Predictions of a model fitted to DFT (not calculations)

ML-HSE06 predicts that a (001)-oriented surface of Ba3Bi2Se6 (C2/m, no. 12) (from the bulk band edges) has an ionization potential (IP) of 5.45 eV.
ML-r2SCAN gives a (100)-oriented surface of GaNb2Ru2Sb (I-42d, no. 122) (from the bulk band edges) an ionization potential (IP) of 4.35 eV.
ML-HSE06 predicts that a (10-1)-oriented surface of Ba2O4Te (P2_1/c, no. 14) (from the bulk band edges) has an ionization potential (IP) of 5.27 eV.
ML-r2SCAN predicts that the (110) surface of AgMgPO4 (Pnma) (from the bulk band edges) has an ionization potential (IP) of 6.64 eV.
ML-r2SCAN predicts that a (111)-oriented surface of potassium bromide (Fm-3m, no. 225) (from the bulk band edges) has an ionization potential (IP) of 6.23 eV.
ML-r2SCAN predicts that a (121)-oriented surface of Cu3O9W2 (P-1, no. 2) (from the bulk band edges) has an ionization potential (IP) of 7.11 eV.
ML-HSE06 predicts that a (101)-oriented surface of germanium(IV) oxide (Fddd, no. 70) (from the bulk band edges) has an ionization potential (IP) of 9.92 eV.
ML-HSE06 gives a (010)-oriented surface of Ag3As2C5Na2O25P3 (P-1, no. 2) (from the bulk band edges) an ionization potential (IP) of 7.12 eV.